crystal & space group & case & theory & remark & result \\
\hline
MgHgZn2S4 & I-42m & Fe on Zn's site, in the growth that favours it most & ML-r²SCAN with HSE06 band edges & further charges may be stable & defect formation energy at mid-gap 0.19 eV \\
strontium metasilicate (SrSiO$_{3}$) & #160 & antisite Si on the Sr sublattice (Si$_{\mathrm{Sr}}$), in the growth that favours it most & ML-r²SCAN with HSE06 band edges & further charges may be stable & defect formation energy at mid-gap 2.95 eV \\
Mg$_{2}$ZnS$_{3}$ & #9 & substitutional Al on the Mg site (Al$_{\mathrm{Mg}}$), in the growth that favours it most & ML-r²SCAN with HSE06 band edges & further charges may be stable & defect formation energy at mid-gap -0.50 eV \\
ZnSi$_{64}$ & #215 & H interstitial (H$_{\mathrm{i}}$) & an ML model of the study of a defect (r²SCAN, against HSE06's band edges) & further charges may be stable & formation energy of the defect with the Fermi level at mid-gap, under growth conditions that favour it 1.77 eV \\
Sr2CaMoO6 & P21/c & Sc on Ca's site, in the growth that favours it most & ML-r²SCAN with HSE06 band edges & further charges may be stable & defect formation energy at mid-gap -1.73 eV \\
monoclinic ErLi$_{5}$O$_{4}$ & P2/c & Yb$_{Li}$ defect & an ML model of the study of a defect (r²SCAN, against HSE06's band edges) & further charges may be stable & formation energy of the defect with the Fermi level at mid-gap, under growth conditions that favour it 0.56 eV \\
NaCdInCl6 & P-31c & Fe on Na's site, in the growth that favours it most & ML-r²SCAN+rVV10 with HSE06 band edges & further charges may be stable & defect formation energy at mid-gap 0.04 eV \\
calcium sulfide (CaS) & #225 & substitutional La on the Ca site (La$_{\mathrm{Ca}}$), in the growth that favours it most & ML-r²SCAN with HSE06 band edges & further charges may be stable & defect formation energy at mid-gap -0.87 eV \\
AlNO4 & P3121 & Al on N's site, in the growth that favours it most & ML-r²SCAN with HSE06 band edges & further charges may be stable & defect formation energy at mid-gap 4.03 eV \\
RbAgTe & #51 & Te self-interstitial (Te$_{\mathrm{i}}$), in the growth that favours it most & ML-r²SCAN with HSE06 band edges & further charges may be stable & defect formation energy at mid-gap 1.14 eV \\
CsAgPSe$_{3}$ & #14 & substitutional Cd on the Ag site (Cd$_{\mathrm{Ag}}$) & an ML model of the study of a defect (r²SCAN+rVV10, against HSE06's band edges) & further charges may be stable & formation energy of the defect with the Fermi level at mid-gap, under growth conditions that favour it 0.88 eV \\
PdSi64 & P-43m & interstitial Zn & an ML model of the study of a defect (r²SCAN, against HSE06's band edges) & further charges may be stable & formation energy of the defect with the Fermi level at mid-gap, under growth conditions that favour it 2.34 eV \\